Estimated by a model fitted to DFT

According to ML-r²SCAN+rVV10, the rhombohedral AgScO2(0001)/orthorhombic Mg2PN3(100) interface has a work of separation of 1.74 J/m².
According to ML-r²SCAN+rVV10, the RuB2(210)/Na(110) interface (remark: this method has passed no lab check, and failed one on pairs that react) has a work of separation of 1.76 J/m².